{"compound": "amorphous Te56Zn44 oxide", "method": "ML-r2SCAN", "remark": "a learned potential made the glass", "total dielectric constant (electronic + ionic)": 16.6}
{"compound": "rhodium(001)/aluminum nitride (10−10) (wurtzite structure) interface", "method": "ML-r2SCAN+rVV10 with HSE06 band edges", "electron Schottky barrier [eV]": 3.44}
{"compound": "ZrCoBi", "space_group": "F-43m", "system": "Sn on Bi's site", "method": "ML-r2SCAN with HSE06 band edges", "remark": "further charges may be stable", "ε(0/-) − E_v [eV]": 0.06}
{"compound": "CrMo", "space_group": "Cmmm", "system": "V_{Cr}⁰ center, Cr-rich", "method": "ML-r2SCAN", "defect formation energy [eV]": 2.47}